Surrogate-model predictions

surrogate HSE06 hybrid DFT gives Mn migration by the interstitial mechanism in HfO2 (space group Pca21) (polar orthorhombic, charge +2) a migration barrier of 2.84 eV.